Estimates for ideal, clean interfaces

ML-estimated r2SCAN+rVV10 predicts that the Cu3NbS4(100) [P-43m]/ZrO2(001) [P4_2/nmc] interface has a work per unit area to separate the interface into two free surfaces of 0.64 J/m².

ML-estimated r2SCAN+rVV10 predicts that I41/a CaMoO4(101) on P-3m1 MgBr2(0001) has a work per unit area to separate the interface into two free surfaces of 0.26 J/m².

ML-estimated r2SCAN+rVV10 predicts that the HfB2(10-11) [P6/mmm]/Ni(111) [Fm-3m] interface has a work per unit area to separate the interface into two free surfaces of 4.38 J/m².

ML-estimated r2SCAN+rVV10 gives the BAs(111)B [F-43m]/RbDyO2(0001) [R-3m] interface a work per unit area to separate the interface into two free surfaces of 0.57 J/m².

ML-estimated r2SCAN+rVV10 gives the CaS(100) [Fm-3m]/Rb2CaH4(001) [I4/mmm] interface a work per unit area to separate the interface into two free surfaces of 0.24 J/m².

ML-estimated r2SCAN+rVV10 gives P4/mmm MnGa(001) on Fm-3m Au(110) a work per unit area to separate the interface into two free surfaces of 3.44 J/m².

ML-estimated r2SCAN+rVV10 gives the CaTi2O4(001) [Cmcm]/AuSn4(010) [Ccce] interface a work per unit area to separate the interface into two free surfaces of 1.31 J/m².

ML-estimated r2SCAN+rVV10 gives the Al(111) [Fm-3m]/LaSeF(0001) [P6_3/mmc] interface (remark: this method failed a lab check: work of separation) a work per unit area to separate the interface into two free surfaces of 0.75 J/m².

ML-estimated r2SCAN+rVV10 gives the YB2(10-11) [P6/mmm]/PtF4(010) [Fdd2] interface (remark: this method failed a lab check: work of separation) a work per unit area to separate the interface into two free surfaces of 5.39 J/m².

ML-estimated r2SCAN+rVV10 gives the Ti2C(100) [Fd-3m]/CaBr2(010) [Pnnm] interface (remark: this method failed a lab check: work of separation) a work per unit area to separate the interface into two free surfaces of 0.56 J/m².

ML-estimated r2SCAN+rVV10 gives the TaN(11-20) [P-6m2]/GeTe(100) [Fm-3m] interface (remark: this method failed a lab check: work of separation) a work per unit area to separate the interface into two free surfaces of 2.18 J/m².

ML-estimated r2SCAN+rVV10 gives the Li2CeP2(0001) [P-3m1]/AgYTe2(101) [P-42_1m] interface a work per unit area to separate the interface into two free surfaces of 0.5 J/m².

ML-estimated r2SCAN+rVV10 gives the CsAgO(110) [I4/m]/RbAu(100) [Pm-3m] interface a work per unit area to separate the interface into two free surfaces of 0.36 J/m².

ML-estimated r2SCAN+rVV10 gives the Mo3Al2C(100) [P4_132]/NbTe4(100) [P4/mcc] interface a work per unit area to separate the interface into two free surfaces of 1.93 J/m².

ML-estimated r2SCAN+rVV10 gives the KLaTe2(10-14) [R-3m]/RuGa2(111) [Fddd] interface a work per unit area to separate the interface into two free surfaces of 0.73 J/m².

ML-estimated r2SCAN+rVV10 gives the VNi3(112) [I4/mmm]/MgNb2O6(100) [Pbcn] interface (remark: this method failed a lab check: work of separation) a work per unit area to separate the interface into two free surfaces of 1.21 J/m².

ML-estimated r2SCAN+rVV10 gives the TiSi2(021) [Cmcm]/Nb3Ge(110) [Pm-3n] interface a work per unit area to separate the interface into two free surfaces of 4.13 J/m².

ML-estimated r2SCAN+rVV10 predicts that the Pt2Si3(0001) [P6_3/mmc]/MoB2(10-11) [R-3m] interface has a work per unit area to separate the interface into two free surfaces of 3.7 J/m².

ML-estimated r2SCAN+rVV10 predicts that C2/m TaSb2(20-1) on P-3m1 Sb2Te(0001) has a work per unit area to separate the interface into two free surfaces of 0.56 J/m².

ML-estimated r2SCAN+rVV10 gives P6/mmm NdGa2(0001) on Fm-3m Cs2SnCl6(111) (remark: this method failed a lab check: work of separation) a work per unit area to separate the interface into two free surfaces of 1.79 J/m².

ML-estimated r2SCAN+rVV10 gives the Tc(10-10) [P6_3/mmc]/RbLuSe2(0001) [R-3m] interface (remark: this method failed a lab check: work of separation) a work per unit area to separate the interface into two free surfaces of 0.41 J/m².

ML-estimated r2SCAN+rVV10 predicts that the Si-terminated La2SiO5(010)–La(111) interface (remark: this method failed a lab check: a work of adhesion's change between two substrates) has a reversible work per unit area to separate the interface into two free surfaces of 1.14 J/m².

ML-estimated r2SCAN+rVV10 predicts that F-43m BAs(110) on P42/mnm SnO2(101) has a work per unit area to separate the interface into two free surfaces of 2.48 J/m².

ML-estimated r2SCAN+rVV10 predicts that Im-3m Cr(100) on P4/nmm BaZrN2(001) (remark: this method failed a lab check: work of separation) has a work per unit area to separate the interface into two free surfaces of 1.14 J/m².

ML-estimated r2SCAN+rVV10 gives the FeB(110) [Pnma]/GdSb(100) [Fm-3m] interface a work per unit area to separate the interface into two free surfaces of 2.32 J/m².

ML-estimated r2SCAN+rVV10 gives the Ta2Ni(101) [I4/mcm]/YB2(10-11) [P6/mmm] interface a work per unit area to separate the interface into two free surfaces of 4.09 J/m².

ML-estimated r2SCAN+rVV10 predicts that the PdSb2(100) [Pa-3]/InBr(010) [Cmcm] interface (remark: this method failed a lab check: work of separation) has a work per unit area to separate the interface into two free surfaces of 0.41 J/m².

ML-estimated r2SCAN+rVV10 gives the Ta(111) [Im-3m]/TlSbTe2(01-12) [R-3m] interface (remark: this method failed a lab check: work of separation) a work per unit area to separate the interface into two free surfaces of 3.14 J/m².

ML-estimated r2SCAN+rVV10 gives Sr(001) on MoB(110) (α-MoB structure) (remark: this method has passed no lab check, and failed one on pairs that react) a reversible work per unit area to separate the interface into two free surfaces of 1.94 J/m².

ML-estimated r2SCAN+rVV10 predicts that the TiAl(101) [P4/mmm]/LaB6(111) [Pm-3m] interface has a work per unit area to separate the interface into two free surfaces of 3.42 J/m².

ML-estimated r2SCAN+rVV10 predicts that I4/mmm In(101) on F-43m GaAs(110) (remark: this method failed a lab check: work of separation) has a work per unit area to separate the interface into two free surfaces of 0.73 J/m².

ML-estimated r2SCAN+rVV10 predicts that the MoTe2(001) [P2_1/m]/ScPt(110) [Pm-3m] interface has a work per unit area to separate the interface into two free surfaces of 1.29 J/m².